These calculated values have been blurred a little, so none is exact

approximate r²SCAN run on TiO₂ (P4₂/mnm), Au hopping between interstitial positions, rutile, 1+ charge state finished: migration energy along [0 0 1] = 0.69 eV
approximate r²SCAN run on YOF (R-3m), Ti migration by the interstitial mechanism, rhombohedral, charge +4 (remark: r2SCAN's barrier changed by +0.55 eV from the smaller supercell to the larger, so it may not be converged in the cell's size; In r2SCAN a form with the displaced host atom further from the guest, or the host further rearranged, lies up to 0.8 eV below the lowest compact form; In r2SCAN the search met a form with two or more host atoms on other elements' sites, 3.5 eV under the path's top; The r2SCAN search in 96 sites also met a path whose top is at only about 2.0 eV) finished: (0 0 1) in-plane migration barrier = 2.07 eV
approximate r²SCAN run on CaF₂ (Fm3̄m), Pt hopping between interstitial positions, fluorite-type, neutral charge state finished: three-dimensional migration energy = 1.11 eV
approximate HSE run on MgO (Fm3̄m), diffusion of the Cl(O)-V(O) complex, rock-salt, 1+ charge state (remark: At the highest saddle the closed shell isn't the lowest electronic state) finished: three-dimensional migration energy = 4.3 eV